Machine-learning estimates, not calculations

ML-predicted HSE06 predicts that a Ni interstitial beside Ca on the Ga site in beta-Ga2O3 has a charge-neutral pair binding energy of 3.16 eV.

ML-estimated HSE06 predicts that the Se_O-Ti_Al pair in α-Al2O3 has a binding energy (attraction positive) for Se_O(0) + Ti_Al(0) → Se_O–Ti_Al(0) of 0.28 eV.

ML-predicted HSE06 gives Cd on the Zn sublattice as a nearest neighbour of Cl at an interstitial site in zinc-blende ZnSe (F-43m) a fixed-charge binding energy (q = -1) of 0.17 eV.

ML-HSE06 gives Ba occupying one W site and one Ba atom in place of a host W atom on neighbouring sites in bulk 2H-WSe2 an energy lowering upon pairing, Ba_W(-1) + Ba_W(-1) → Ba_W–Ba_W(-2) of 1.67 eV.

ML-predicted HSE06 gives a nearest-neighbor pair of a manganese atom occupying an aluminum site and a carbon atom occupying a nitrogen site in wurtzite AlN (P63mc) a neutral binding energy of 1.32 eV.

ML-estimated HSE06 gives a nearest-neighbor pair of a Mn atom at an interstitial site and a Ga vacancy in zinc-blende GaAs (F-43m) a stabilization energy of the pair in v_Ga(-2) + Mn_i(+1) → v_Ga–Mn_i(-1) of 2.34 eV.

ML-HSE06 gives C on Zr's site next to Ti on Zr's site in baddeleyite (ZrO2) a neutral complex dissociation energy of 0.51 eV.

ML-predicted HSE06 gives the 1NN complex of a single Na interstitial with Cu at a site normally held by Ti in rutile TiO2 a complex binding energy for total charge +2 of 0.27 eV.

ML-predicted HSE06 predicts that a complex of a lanthanum atom occupying a tungsten site and silicon on the sulfur site in bulk 2H-WS2 has a binding energy (attraction positive) for La_W(+1) + Si_S(0) → La_W–Si_S(+1) of 1.49 eV.

surrogate HSE06 predicts that substitutional Na on the Ga site paired with a single Zn atom replacing Ga at nearest-neighbour distance in wurtzite GaN has a binding energy of the complex formed via Na_Ga(+1) + Zn_Ga(0) → Na_Ga–Zn_Ga(+1) of 1.07 eV.

ML-estimated HSE06 predicts that a complex of a vacancy left by a missing C atom and B at a site normally held by C at nearest-neighbour separation in diamond has a binding energy with pair and constituents neutral of 3.88 eV.

surrogate HSE06 gives a nearest-neighbor pair of a Si interstitial and P on the Si site in diamond cubic Si (Fd-3m) a pair binding energy for a Fermi level at the conduction band's bottom of 1.51 eV.